A fitted model's guesses for real and hypothetical materials (not simulated directly)

## GaAs0.9375P0.0625/InAs on InP(001)
ML-HSE06 + SOC results
remark: this method failed a lab check
conduction band offset (InAs relative to GaAs0.9375P0.0625): -0.40 eV

## Hg0.3125Zn0.4375Cd0.25Se0.625Te0.375/AlAsSb (87.5% Sb) grown on In0.875Al0.125As(001)
ML-HSE06 + SOC results
remark: this method failed a lab check
conduction band offset (AlAs0.125Sb0.875 relative to Hg0.3125Zn0.4375Cd0.25Se0.625Te0.375): 1.09 eV

## Al0.6875Ga0.3125N/In0.125Al0.25Ga0.625N on Al0.75Ga0.25N(0001)
ML-HSE06 + SOC results
remark: this method failed a lab check
conduction band offset (In0.125Al0.25Ga0.625N relative to Al0.6875Ga0.3125N): -1.00 eV

## Al0.875Ga0.125As/Al0.6875Ga0.3125As0.4375Sb0.5625 on GaSb(001)
ML-HSE06 + SOC results
remark: this method failed a lab check
conduction band offset (Al0.6875Ga0.3125As0.4375Sb0.5625 relative to Al0.875Ga0.125As): 0.40 eV

## InP/InGaAs (75% In) grown on GaAs(001)
ML-HSE06 + SOC results
remark: this method failed a lab check
conduction band offset (In0.75Ga0.25As relative to InP): -0.38 eV

## InGaAs (62.5% In)/In0.25Al0.75As0.4375Sb0.5625 grown on In0.375Al0.625As(001)
ML-HSE06 + SOC results
remark: this method failed a lab check
conduction band offset (In0.25Al0.75As0.4375Sb0.5625 relative to In0.625Ga0.375As): 0.94 eV

## AlGaN (12.5% Al)/In0.25Al0.625Ga0.125N grown on GaN(0001)
ML-HSE06 + SOC results
remark: this method failed a lab check
conduction band offset (In0.25Al0.625Ga0.125N relative to Al0.125Ga0.875N): -0.16 eV

## InAsP (31.25% P)/InAlP (87.5% In) grown on In0.875Al0.125As(001)
ML-HSE06 + SOC results
remark: this method failed a lab check
conduction band offset (In0.875Al0.125P relative to InAs0.6875P0.3125): 0.47 eV

## SiGe (59.375% Ge)/Al0.25Ga0.75As0.5625Sb0.4375 grown on GaAs(110)
ML-HSE06 + SOC results
remark: this method failed a lab check
conduction band offset (Al0.25Ga0.75As0.5625Sb0.4375 relative to Si0.40625Ge0.59375): 0.19 eV

## AlAsP (50% P)/SiGe (25% Ge) grown on GaAs(001)
ML-HSE06 + SOC results
remark: this method failed a lab check
conduction band offset (Si0.75Ge0.25 relative to AlAs0.5P0.5): -0.22 eV

## InP/AlAs0.25Sb0.75 on AlAs0.375Sb0.625(001)
ML-HSE06 + SOC results
remark: this method failed a lab check
conduction band offset (AlAs0.25Sb0.75 relative to InP): 0.75 eV

## Al0.9375Ga0.0625As0.5625P0.4375/AlGaAs (56.25% Al) grown on GaAs(001)
ML-HSE06 + SOC results
remark: this method failed a lab check
conduction band offset (Al0.5625Ga0.4375As relative to Al0.9375Ga0.0625As0.5625P0.4375): 0.41 eV

## GaSb/AlAsSb (56.25% Sb) grown on AlSb(001)
ML-HSE06 + SOC results
remark: this method failed a lab check
conduction band offset (AlAs0.4375Sb0.5625 relative to GaSb): 0.20 eV

## SiGe (9.375% Ge)/Si grown on Si0.5Ge0.5(110)
ML-HSE06 + SOC results
remark: this method failed a lab check
conduction band offset (Si relative to Si0.90625Ge0.09375): -0.05 eV

## InAs/InAlSb (25% In) grown on AlSb(110)
ML-HSE06 + SOC results
remark: this method failed a lab check
conduction band offset (In0.25Al0.75Sb relative to InAs): 1.51 eV

## In0.1875Al0.125Ga0.6875As/In0.5Al0.5As0.1875Sb0.8125 grown on In0.9375Al0.0625As(001)
ML-HSE06 + SOC results
remark: this method failed a lab check
conduction band offset (In0.5Al0.5As0.1875Sb0.8125 relative to In0.1875Al0.125Ga0.6875As): 0.89 eV

## GaAs/Al0.5Ga0.5As0.75Sb0.25 on GaAs(001)
ML-HSE06 + SOC results
remark: this method failed a lab check
conduction band offset (Al0.5Ga0.5As0.75Sb0.25 relative to GaAs): 0.29 eV

## InAlAs (75% In)/InGaAs (81.25% In) grown on InAs(001)
ML-HSE06 + SOC results
remark: this method failed a lab check
conduction band offset (In0.8125Ga0.1875As relative to In0.75Al0.25As): -0.31 eV

## In0.375Ga0.625As0.3125Sb0.6875/InGaP (93.75% In) grown on GaSb(001)
ML-HSE06 + SOC results
remark: this method failed a lab check
conduction band offset (In0.9375Ga0.0625P relative to In0.375Ga0.625As0.3125Sb0.6875): -0.03 eV

## GaP0.9375Sb0.0625/In0.1875Ga0.8125P on AlAs0.4375P0.5625(110)
ML-HSE06 + SOC results
remark: this method failed a lab check
conduction band offset (In0.1875Ga0.8125P relative to GaP0.9375Sb0.0625): 0.05 eV

## InGaAs (31.25% In)/InAsP (87.5% P) grown on GaAs0.5P0.5(110)
ML-HSE06 + SOC results
remark: this method failed a lab check
conduction band offset (InAs0.125P0.875 relative to In0.3125Ga0.6875As): -0.11 eV

## InGaN (31.25% In)/In0.125Al0.5625Ga0.3125N grown on GaN(0001)
ML-HSE06 + SOC results
remark: this method failed a lab check
conduction band offset (In0.125Al0.5625Ga0.3125N relative to In0.3125Ga0.6875N): 1.09 eV

## AlAsSb (56.25% Sb)/In0.9375Al0.0625As0.125P0.875 grown on Hg0.4375Mg0.5625Se(001)
ML-HSE06 + SOC results
remark: this method failed a lab check
conduction band offset (In0.9375Al0.0625As0.125P0.875 relative to AlAs0.4375Sb0.5625): -0.65 eV

## In0.5625Ga0.4375As0.9375P0.0625/GaAsSb (81.25% Sb) grown on GaAs(001)
ML-HSE06 + SOC results
remark: this method failed a lab check
conduction band offset (GaAs0.1875Sb0.8125 relative to In0.5625Ga0.4375As0.9375P0.0625): 0.56 eV